Surrogate-model predictions

According to ML-predicted r2SCAN+rVV10, the cubic ZrIr$_3$(100)/tetragonal Ti$_2$N(110) interface has a work per unit area to separate the interface into two free surfaces of 5.63 J m-2. According to ML-predicted r2SCAN+rVV10, the rhombohedral AgScO$_2$(0001)/tetragonal ZrO$_2$(101) interface has a work per unit area to separate the interface into two free surfaces of 0.95 J m-2. At the ML-predicted r2SCAN+rVV10 level, the cubic LaSe(100)/orthorhombic Cu$_2$GeTe$_3$(010) interface shows a work per unit area to separate the interface into two free surfaces of 1.03 J m-2. At the ML-predicted r2SCAN+rVV10 level, the cubic NiMnSb(111)/hcp Os(10$\bar{1}$0) interface shows a work per unit area to separate the interface into two free surfaces of 4.41 J m-2. At the ML-predicted r2SCAN+rVV10 level, the CsCl-type NdZn(111)/orthorhombic P(010) interface (remark: this method failed a lab check: work of separation) shows a work per unit area to separate the interface into two free surfaces of 2.05 J m-2. According to ML-predicted r2SCAN+rVV10, P4/nmm HfSiS(001) on P21/c Pd7Se2(001) has a work per unit area to separate the interface into two free surfaces of 1.13 J m-2. At the ML-predicted r2SCAN+rVV10 level, Na(110) on CdF2(111) (fluorite structure) (remark: this method failed a lab check: a work of adhesion's change between two substrates) shows a reversible work per unit area to separate the interface into two free surfaces of 2.17 J m-2. At the ML-predicted r2SCAN+rVV10 level, R3m GeTe(11-20) on Fm-3m LiCl(100) shows a work per unit area to separate the interface into two free surfaces of 0.25 J m-2. According to ML-predicted r2SCAN+rVV10, F-43m GaSb(110) on Fm-3m SrO(100) has a work per unit area to separate the interface into two free surfaces of 0.41 J m-2. At the ML-predicted r2SCAN+rVV10 level, the orthorhombic FeAl$_6$(100)/cubic PbSe(100) interface (remark: this method failed a lab check: work of separation) shows a work per unit area to separate the interface into two free surfaces of 0.85 J m-2. According to ML-predicted r2SCAN+rVV10, the rhombohedral KErTe$_2$(10$\bar{1}$1)/trigonal BaMg$_2$P$_2$(10$\bar{1}$1) interface has a work per unit area to separate the interface into two free surfaces of 0.59 J m-2. At the ML-predicted r2SCAN+rVV10 level, the rhombohedral Fe$_2$O$_3$(01$\bar{1}$2)/orthorhombic TlF(100) interface shows a work per unit area to separate the interface into two free surfaces of 0.48 J m-2.